Surrogate-model predictions for materials that may not exist (not simulated directly)

an ML model of the study of a defect (r2SCAN, against HSE06's band edges, with one trapped carrier's self-interaction removed) gives the point defect As(Si) in HfO6Si2 (C2/c) (remark: further charges may be stable) a ΔH_f of the defect at E_F = E_VBM + E_g/2 in its most favorable growth limit of 1.33 eV. ML-RPBE predicts that the (01-18) surface of La6MgB4O15 (R3m) has a hydrogen adsorption energy calculated with the RPBE functional of -0.50 eV. ML-r2SCAN+rVV10 predicts that a-Ba0.5Hf0.25Ta0.25O1.63 (remark: a learned potential made the glass) has a gravimetric density of 6.76 g/cm^3. ML-r²SCAN gives Ba2AuZn3 (Fmmm) an estimated band gap E_g of 0.00 eV. ML-r²SCAN predicts that an isolated Ag solute atom in β-tungsten has a dissolution energy from the elemental solute of 2.36 eV. ML-r²SCAN gives Ga4O9Zn3 (C2/m) an electron effective mass m* of 0.253 m_e. ML-r2SCAN+rVV10 gives the gold (001)/nickel germanide (111) interface (remark: this method failed a lab check) an interface separation energy of 2.27 J/m2. ML-r²SCAN predicts that a Ba4Nb8O21Pd2(100) slab (C2/c) has a WF of 2.71 eV. ML-r2SCAN+rVV10 with HSE06 band edges predicts that the point defect Zn(i) in ordered Mg0.5Zn0.5Te (I-42d) (remark: further charges may be stable) has a charge-state transition level (+1/0) referenced to the VBM of 1.63 eV. ML-DD-RSH-CAM with spin-orbit coupling gives strontium zinc oxide (SrZnO2) (Pnma) an estimated band gap E_g of 5.35 eV. ML-r2SCAN+U gives Al2EuO8Si2 (P-1) a K_0 of 83 GPa. ML-PBEsol gives Ga2MgMoRu3Sc (P4/nmm) a K_0 of 156 GPa.